the a-SiO2/a-HfO2 interface with B–Yb oxide interlayer (cation ratio 50:50) was studied in ML-r2SCAN (remark: a learned potential made the glass; this method failed a lab check; the HfO2 is largely crystalline), where its threshold shift equals -0.196 V.
amorphous SiO2/HfO2 with an oxide layer of 50% Ag and 50% Y was studied in ML-r2SCAN (remark: a learned potential made the glass; this method failed a lab check; the HfO2 is largely crystalline), where its threshold shift equals -0.855 V.
the a-SiO2/a-HfO2 interface with Eu–Dy oxide interlayer (cation ratio 75:25) was studied in ML-r2SCAN (remark: a learned potential made the glass; this method failed a lab check; the HfO2 is largely crystalline), where its threshold shift equals -0.407 V.
Within ML-r2SCAN, the a-SiO2/a-HfO2 interface with Mo–V oxide interlayer (cation ratio 75:25) (remark: a learned potential made the glass; this method failed a lab check; the HfO2 is largely crystalline) is found to have a threshold shift of -0.240 V.
Within ML-r2SCAN, the a-SiO2/a-HfO2 interface with Ga–In oxide interlayer (cation ratio 75:25) (remark: a learned potential made the glass; this method failed a lab check; the HfO2 is largely crystalline) is found to have a threshold shift of 0.047 V.
Within ML-r2SCAN, amorphous SiO2/HfO2 with an oxide layer of 75% La and 25% Lu (remark: a learned potential made the glass; this method failed a lab check; the HfO2 is largely crystalline) is found to have a threshold shift of -0.544 V.
Within ML-r2SCAN, the a-SiO2/a-HfO2 interface with Ga–P oxide interlayer (cation ratio 75:25) (remark: a learned potential made the glass; this method failed a lab check; the HfO2 is largely crystalline) is found to have a threshold shift of -0.002 V.
Within ML-r2SCAN, amorphous SiO2/HfO2 with an oxide layer of 75% Tb and 25% V (remark: a learned potential made the glass; this method failed a lab check; the HfO2 is largely crystalline) is found to have a threshold shift of -0.314 V.
Within ML-r2SCAN, the a-SiO2/a-HfO2 interface with In–Ag oxide interlayer (cation ratio 75:25) (remark: a learned potential made the glass; this method failed a lab check; the HfO2 is largely crystalline) is found to have a threshold shift of -0.479 V.
Within ML-r2SCAN, the a-SiO2/a-HfO2 interface with Hg–Eu oxide interlayer (cation ratio 50:50) (remark: a learned potential made the glass; this method failed a lab check; the HfO2 is largely crystalline) is found to have a threshold shift of -0.709 V.
Within ML-r2SCAN, the a-SiO2/a-HfO2 interface with La–Sc oxide interlayer (cation ratio 75:25) (remark: a learned potential made the glass; this method failed a lab check; the HfO2 is largely crystalline) is found to have a threshold shift of -0.540 V.
Within ML-r2SCAN, the a-SiO2/a-HfO2 interface with Ac–Pb oxide interlayer (cation ratio 75:25) (remark: a learned potential made the glass; this method failed a lab check; the HfO2 is largely crystalline) is found to have a threshold shift of -0.758 V.
the a-SiO2/a-HfO2 interface with Ce–La oxide interlayer (cation ratio 75:25) was studied in ML-r2SCAN (remark: a learned potential made the glass; this method failed a lab check; the HfO2 is largely crystalline), where its threshold shift equals -0.509 V.
Within ML-r2SCAN, the a-SiO2/a-HfO2 interface with Sm–Po oxide interlayer (cation ratio 75:25) (remark: a learned potential made the glass; this method failed a lab check; the HfO2 is largely crystalline) is found to have a threshold shift of -0.734 V.
Within ML-r2SCAN, the a-SiO2/a-HfO2 interface with Bi–Ti oxide interlayer (cation ratio 50:50) (remark: a learned potential made the glass; this method failed a lab check; the HfO2 is largely crystalline) is found to have a threshold shift of -0.402 V.
the a-SiO2/a-HfO2 interface with Po–Ra oxide interlayer (cation ratio 50:50) was studied in ML-r2SCAN (remark: a learned potential made the glass; this method failed a lab check; the HfO2 is largely crystalline), where its threshold shift equals -1.317 V.